Formula & Symmetry & System & Method & Remark & Result \\
\hline
Pd2As on Ge(111) & - & - & ML-r2SCAN with HSE06 band edges & this method failed a lab check & n-type SBH 0.63 eV \\
Ba6Sr12Ga2Sb6Pd & P-62m & - & ML-r2SCAN & - & bulk modulus B 27.1 GPa \\
Fe8Cu4SiGe4 & C2/m & neutral Ge vacancy, Ge-rich conditions & ML-r2SCAN & - & E_form 1.15 eV \\
HfGa3 on 6H-SiC(0001) & - & - & ML-r2SCAN & - & γ_int 1.68 J/m^2 \\
Rb3Hg4Au2 & C2/m & - & ML-r2SCAN+rVV10 & - & bulk modulus B 22.1 GPa \\
monolayer BiOBr on In(101) & - & - & ML-r2SCAN+rVV10 & - & energy per unit area to separate the interface into unrelaxed slabs 0.31 J/m^2 \\
K5Mg10Te5P3N2 & C2/m & - & ML-r2SCAN+rVV10 & - & average lattice thermal conductivity κL at 300 K without isotope scattering (Boltzmann transport equation, r2SCAN) 1.52 W m⁻¹ K⁻¹ \\
As4O7S & P1 & - & ML-r2SCAN+rVV10 & - & conduction-band effective mass 1.49 mₑ \\